ordered Ba<sub>1.5</sub>Sr<sub>0.5</sub>Mg (P4/mmm, #123)
functional: ML-r2SCAN
T<sub>vis</sub> of a 10 nm film: 46.3 %

Pd2In3Si (Pmm2)
functional: ML-r2SCAN
T<sub>vis</sub> of a 10 nm film: 19.9 %

YFeNb4Al2 (P-6m2)
functional: ML-r2SCAN
T<sub>vis</sub> of a 10 nm film: 19.4 %

InMoPdPt (I-4m2, #119)
functional: ML-r2SCAN
T<sub>vis</sub> of a 10 nm film: 16.2 %